Machine-learning estimates, not calculations

estimated HSE06 run on sinoite (Si2N2O), Sc substituting for Si next to interstitial Cr (remark: shallow levels aren't counted) finished: distance of the +1/0 level below the conduction band = 4.44 eV
ML-estimated r2SCAN run on CoSi2, La_Co–V_Co pair, fluorite-type finished: hopping barrier for long-range diffusion = 2.88 eV
ML-HSE06 run on 4H-SiC [P63mc], complex of an Al_Si substitution and an In atom occupying a C site finished: fixed-charge binding energy (q = +2) = 1.54 eV
ML-estimated r2SCAN run on Al2O3, Te_O–V_O complex in the -2 charge state, corundum finished: migration barrier = 5.28 eV
ML-HSE06 run on wurtzite GaN, complex of F on the N site and an extra, interstitial K atom (remark: shallow levels aren't counted) finished: +3/+1 level, VBM-referenced = 1.99 eV
surrogate HSE06 run on germanium, N at a site normally held by Ge adjacent to O at a site normally held by Ge finished: neutral binding energy = 2.18 eV
ML-HSE06 run on c-Si, Bi on Si's site next to interstitial Co finished: binding energy (positive if they attract) (Bi_Si(+1) + Co_i(+1) → Bi_Si–Co_i(+2)) = -0.42 eV
surrogate HSE06 run on zinc-blende GaP [F-43m], Sr_Ga-Zn_Ga complex finished: neutral binding energy = 0.59 eV
estimated HSE06 run on α-quartz SiO2 [P3221], 1NN complex of one F atom in place of a host O atom with N at an interstitial site finished: binding energy (positive if they attract) (Fermi level at the valence band's top) = -1.54 eV
estimated HSE06 run on β-Ga2O3, one Fe atom in place of a host Ga atom next to one Na atom in an interstitial position finished: binding energy of the 0 complex = 0.67 eV
ML-predicted HSE06 run on monoclinic HfO2, complex of a W_Hf substitution and a chromium interstitial (remark: shallow levels aren't counted) finished: transition level for 0/-1 relative to the VBM = 4.56 eV
ML-HSE06 run on bixbyite In2O3, La on In's site next to interstitial Li finished: pair binding energy (La_In(0) + Li_i(+1) → La_In–Li_i(+1)) = 0.07 eV
ML-estimated r2SCAN run on ZrO2 [P42/nmc], Ni atom at an interstitial site, q = +1, tetragonal finished: kinetic barrier to long-range diffusion = 1.87 eV
ML-estimated HSE06 run on 2H-WS2 [P63/mmc], In atom occupying a W site paired with a C_i interstitial (remark: shallow levels aren't counted) finished: transition level above valence band (0/-1) = 0.95 eV
ML-predicted HSE06 run on ZB InP, one Nb atom in place of a host In atom adjacent to the C-on-P substitution finished: binding energy (positive if they attract) (Fermi level at mid-gap) = 0.8 eV
ML-predicted HSE06 run on rutile SnO2 [P42/mnm], Y on Sn's site next to Zr on Sn's site finished: binding energy in the neutral charge state = 0.37 eV